## ErSi on AlP(001)
ML-DFT-r2SCAN results
interface energy: 0.04 J/m²

## ScPd on top of GaSb (001)
ML-DFT-r2SCAN results
interface energy: 0.21 J/m²